tetragonal In$_2$Zn$_2$Te$_3$ (I4$_1$/amd), (103) surface / ML-r2SCAN+rVV10 / specific surface energy 0.38 J/m²
hexagonal Cu$_6$Au$_4$K (P$\bar{6}$m2), (11$\bar{2}$0) surface / ML-DFT-r2SCAN / specific surface energy 0.92 J/m²
tetragonal InIr$_2$Hf$_2$Sb (I$\bar{4}$2d), (101) surface / ML-DFT-r2SCAN / specific surface energy 1.84 J/m²
orthorhombic C$_5$H$_9$N$_3$ (P2$_1$2$_1$2$_1$), (012) surface / ML-r2SCAN+rVV10 / specific surface energy 0.16 J/m²
tetragonal CsRuAu$_3$N$_3$ (P4bm), (001) surface / ML-r2SCAN+rVV10 / specific surface energy 0.46 J/m²
rhombohedral InZn$_{17}$Mg (R3m), (0001) surface / ML-DFT-r2SCAN / specific surface energy 0.63 J/m²
orthorhombic InZr (Cmcm), (112) surface / ML-DFT-r2SCAN / specific surface energy 1.29 J/m²
Sr2AlZn2Cu9Si2Ni (R-3m), (01-15) surface / ML-DFT-r2SCAN / specific surface energy 1.20 J/m²
monoclinic Cu$_2$GaAl$_{12}$Mn$_3$ (C2), (001) surface / ML-r2SCAN+rVV10 / specific surface energy 1.51 J/m²
monoclinic InCd$_2$Sb$_5$ (Cm), (110) surface / ML-r2SCAN+rVV10 / specific surface energy 0.47 J/m²
Na2SrF4 (Pbam), (110) surface / ML-r2SCAN+rVV10 / specific surface energy 0.57 J/m²
CaN2 (Pna21), (100) surface / ML-DFT-r2SCAN / specific surface energy 0.71 J/m²
trigonal Al$_2$CaGe$_2$ (P$\bar{3}$m1), (01$\bar{1}$2) surface / ML-DFT-r2SCAN / specific surface energy 0.81 J/m²
hexagonal PbAgHo (P6$_3$mc), (10$\bar{1}$0) surface / ML-DFT-r2SCAN / specific surface energy 1.24 J/m²
triclinic CsCl$_5$ (P$\bar{1}$), (131) surface / ML-r2SCAN+rVV10 / specific surface energy 0.18 J/m²
tetragonal Co$_2$CrV (P4/mmm), (001) surface / ML-DFT-r2SCAN / specific surface energy 2.74 J/m²
monoclinic SnS$_3$ (P2$_1$/m), (201) surface / ML-r2SCAN+rVV10 / specific surface energy 0.22 J/m²
orthorhombic Ta$_2$TiP (Immm), (100) surface / ML-r2SCAN+rVV10 / specific surface energy 2.56 J/m²
tetragonal Ni$_6$GeSi (P4/mmm), (001) surface / ML-DFT-r2SCAN / specific surface energy 2.28 J/m²
orthorhombic Al$_6$SrBa$_2$C$_6$N$_3$ (Pccm), (001) surface / ML-DFT-r2SCAN / specific surface energy 0.51 J/m²
monoclinic barium borate (BaB$_2$O$_4$) (P2$_1$), (111) surface / ML-DFT-r2SCAN / specific surface energy 0.64 J/m²
rhombohedral CuPd (R$\bar{3}$m), (01$\bar{1}$5) surface / ML-DFT-r2SCAN / specific surface energy 1.71 J/m²
monoclinic Ni$_5$Pd (C2/m), (010) surface / ML-DFT-r2SCAN / specific surface energy 2.17 J/m²
tetragonal Cu$_2$AgAsO$_4$ (P$\bar{4}$2c), (110) surface / ML-r2SCAN+rVV10 / specific surface energy 0.62 J/m²
Sr2Pd4As3 (I-4m2), (102) surface / ML-DFT-r2SCAN / specific surface energy 0.85 J/m²
orthorhombic BaAgBr$_3$ (Cmcm), (001) surface / ML-r2SCAN+rVV10 / specific surface energy 0.36 J/m²
monoclinic SbHf$_5$S$_6$ (C2/m), (10$\bar{1}$) surface / ML-DFT-r2SCAN / specific surface energy 0.47 J/m²
Cs2Ba2Te3 (I4/mmm), (105) surface / ML-r2SCAN+rVV10 / specific surface energy 0.31 J/m²
triclinic Pt$_4$Bi$_4$V$_2$TiO$_{18}$ (P$\bar{1}$), (001) surface / ML-r2SCAN+U / specific surface energy 0.89 J/m²
tetragonal CoLa$_2$ (I4/mcm), (321) surface / ML-DFT-r2SCAN / specific surface energy 0.69 J/m²
orthorhombic Nb$_2$PrRbO$_7$ (Imma), (001) surface / ML-DFT-r2SCAN / specific surface energy 0.33 J/m²
rhombohedral Ti$_{12}$Zr$_6$C (R$\bar{3}$m), (0001) surface / ML-DFT-r2SCAN / specific surface energy 1.92 J/m²